Machine-learning estimates, not calculations

alpha-quartz SiO2, pair made of Si-site Hf and O-site S (Hf(Si)–S(O)) | estimated HSE06 (remark: shallow levels aren't counted) | (0/2-) CTL above the VBM 7.26 eV
ZnGaInO4 (P2/m), pair made of In-site Ge and Zn-site Na (Ge(In)–Na(Zn)), modeled as an ordered alloy | estimated HSE06 (remark: shallow levels aren't counted) | (+/0) CTL above the VBM 0.21 eV
SiC (F-43m), As–vacancy pair moving on the C sublattice, 3C, 1+ charge state | surrogate r²SCAN | migration barrier 5.62 eV
ZnSe, W–vacancy pair moving on the Zn sublattice, 2- charge state | estimated r²SCAN | migration barrier 1.69 eV
α-Al2O3, pair made of Al-site B and Al-site Si (B(Al)–Si(Al)) | estimated HSE06 | E_bind (isolated defects minus complex) for (B(Al)-Si(Al))′′′ from B(Al)′′ + Si(Al)′ 1.27 eV
ZnO, pair made of Zn-site Na and Zn-site Na (Na(Zn)–Na(Zn)) | surrogate HSE06 (remark: shallow levels aren't counted) | (-/2-) CTL above the VBM 0.49 eV
monoclinic HfO2 (P21/c), Cd on Hf's site next to Sr on Hf's site | ML-HSE06 (remark: shallow levels aren't counted) | (0/-) CTL above the VBM 0.96 eV
c-In2O3, pair made of In-site Al and In-site Ta (Al(In)–Ta(In)) | ML-estimated HSE06 | E_bind (isolated defects minus complex) for Fermi level at the host's own trapped hole's level -0.19 eV